1. (010)-oriented Co<sub>2</sub>FeSn<sub>2</sub> surface in No. 51: ML-r2SCAN meta-GGA DFT-r2SCAN adsorption energy of atomic nitrogen -0.43 eV
2. InBi/β-Ga<sub>2</sub>O<sub>3</sub>(-201) interface: ML-r2SCAN with HSE06 band edges (remark: this method failed a lab check) n-SBH 0.61 eV
3. LiMg<sub>4</sub>O<sub>12</sub>V<sub>3</sub> in No. 122: ML-r2SCAN meta-GGA E<sub>f</sub> -2.80 eV per atom
4. Ca3Rh3Zn8 in Immm: ML-r2SCAN meta-GGA free-carrier plasma frequency 4.01 eV
5. 75SiO<sub>2</sub>·25Nb<sub>2</sub>O<sub>5</sub> glass: ML-r2SCAN meta-GGA (remark: a learned potential made the glass) ε<sub>s</sub> 7.8
6. C<sub>89</sub>H<sub>11</sub> glass (at.%, density 2.068 g/cm³): ML-r2SCAN+rVV10 (remark: a learned potential made the glass) formation energy 0.48 eV per atom
7. Y2Sn3Sb7Au10 in Cmmm: ML-r2SCAN meta-GGA free-carrier plasma frequency 4.13 eV
8. BaDy<sub>4</sub>Mn<sub>2</sub>O<sub>11</sub> in No. 15: ML-r2SCAN+U E<sub>f</sub> -3.26 eV per atom
9. Pt<sub>4</sub>SiSr<sub>5</sub> in No. 164: ML-r2SCAN meta-GGA E<sub>f</sub> -0.80 eV per atom
10. (TeO<sub>2</sub>)<sub>0.57</sub>(ZrO<sub>2</sub>)<sub>0.22</sub>(TiO<sub>2</sub>)<sub>0.21</sub> glass: ML-r2SCAN+rVV10 (remark: a learned potential made the glass) formation energy -2.10 eV per atom
11. CaLuCuSeS2 in Cmcm: ML-r2SCAN+rVV10 average lattice thermal conductivity κ<sub>L</sub> at 300 K without isotope scattering (Boltzmann transport equation, r2SCAN) 2.62 W/(m K)
12. K<sub>0.5</sub>Na<sub>0.5</sub>TaO<sub>3</sub>/Ba<sub>0.5</sub>Ca<sub>0.5</sub>GeO<sub>3</sub> heterojunction, (001) orientation, at the in-plane lattice constant of PbSnO<sub>3</sub>: an ML model of a dielectric-dependent hybrid with spin–orbit coupling (remark: this method failed a lab check) conduction band step from K<sub>0.5</sub>Na<sub>0.5</sub>TaO<sub>3</sub> to Ba<sub>0.5</sub>Ca<sub>0.5</sub>GeO<sub>3</sub> -1.76 eV
13. C<sub>19</sub>H<sub>15</sub>AsTe<sub>2</sub>S in No. 2: ML-r2SCAN+rVV10 m<sub>h</sub>* 5.3 m_0
14. ordered Ba<sub>2</sub>InTe<sub>1.5</sub>Se<sub>3.5</sub> in No. 8: ML-r2SCAN+rVV10 (remark: without LO-TO splitting) highest optical phonon frequency at Γ 234 1/cm
15. (010)-oriented thulium sesquisulfide surface in No. 61, from the bulk band edges: ML-HSE06 hybrid DFT (remark: 4f levels left out) IP 6.33 eV
16. NaTaO<sub>3</sub>(010) (orthorhombic perovskite type)–Y(0001) interface: ML-r2SCAN+rVV10 with HSE06 band edges n-SBH 0.04 eV
17. KNbO<sub>3</sub>/BiScO<sub>3</sub> heterojunction, (001) orientation, at the in-plane lattice constant of Ba<sub>0.5</sub>Pb<sub>0.5</sub>TiO<sub>3</sub>: an ML model of a dielectric-dependent hybrid with spin–orbit coupling (remark: this method failed a lab check) conduction band step from KNbO<sub>3</sub> to BiScO<sub>3</sub> 1.41 eV
18. Mo<sub>2</sub>N/Si(110) interface, with La segregated at the interface: ML-r2SCAN with HSE06 band edges (remark: this method failed a lab check) n-SBH 0.40 eV
19. As<sub>22</sub>Sb<sub>16</sub>Se<sub>7</sub>S<sub>55</sub> glass: ML-r2SCAN+D3 (remark: a learned potential made the glass) formation energy -0.10 eV per atom
20. a-ZrO<sub>2</sub> with a Pd<sub>3</sub>Ta metal gate: ML-r2SCAN meta-GGA (remark: a learned potential made the glass) work of separation with slabs frozen at the interface geometry 1.71 J m-2
21. cubic YPd<sub>3</sub>(111)/α-AlAsO<sub>4</sub>(01-12) junction, fit 2: ML-r2SCAN+rVV10 (remark: this method failed a lab check) work of interfacial separation 2.02 J m-2
22. (100)-oriented Ag<sub>2</sub>AlBSe<sub>4</sub> surface in No. 82: ML-r2SCAN+rVV10 E<sub>surf</sub> 0.63 J m-2
23. cubic PbSe(100) deposited on rhombohedral Sb<sub>2</sub>Te<sub>2</sub>Se(0001): ML-r2SCAN+rVV10 with HSE06 band edges valence band step from Sb<sub>2</sub>Te<sub>2</sub>Se to PbSe 0.24 eV
24. Pd2AuAl in P4/mmm, (101) surface: ML-r2SCAN meta-GGA E<sub>surf</sub> 1.49 J m-2
25. LaP<sub>3</sub>Sc<sub>2</sub> in No. 164: ML-HSE06 hybrid DFT estimated band-gap energy 0.00 eV
26. a-LaS<sub>1.29</sub>N<sub>0.14</sub>/InAs gate stack: ML-r2SCAN with hybrid band edges (remark: a learned potential made the glass; this method failed a lab check) electron barrier height 2.40 eV
27. GeIrReSi<sub>2</sub> in No. 60: ML-HSEsol E<sub>f</sub> -0.45 eV per atom
28. β-(Al<sub>0.125</sub>Ga<sub>0.875</sub>)<sub>2</sub>O<sub>3</sub>/β-Al<sub>0.5</sub>In<sub>0.5</sub>GaO<sub>3</sub> heterojunction, (−201) orientation, at the in-plane lattice constant of β-Al<sub>0.5</sub>Ga<sub>1.5</sub>O<sub>3</sub>: an ML model of a dielectric-dependent hybrid with spin–orbit coupling (remark: this method failed a lab check) conduction band step from β-Al<sub>0.25</sub>Ga<sub>1.75</sub>O<sub>3</sub> to β-Al<sub>0.5</sub>In<sub>0.5</sub>GaO<sub>3</sub> -0.14 eV
29. (111)-oriented In<sub>2</sub>N<sub>4</sub>W surface in No. 62: ML-r2SCAN meta-GGA E<sub>surf</sub> 1.24 J m-2
30. C20H14Br2N2 in P-1: ML-r2SCAN+rVV10 m<sub>h</sub>* 5.0 m_0
31. 61Al<sub>2</sub>O<sub>3</sub>·34Sc<sub>2</sub>O<sub>3</sub>·5Nb<sub>2</sub>O<sub>5</sub> glass: ML-r2SCAN+rVV10 (remark: a learned potential made the glass) mass density ρ<sub>m</sub> 3.51 g cm⁻³
32. monoclinic AlGa<sub>3</sub>N<sub>4</sub>(010) [wurtzite (11-20)]/cubic RbCl(100) junction: ML-r2SCAN+rVV10 (remark: this method failed a lab check) work of interfacial separation 0.48 J m-2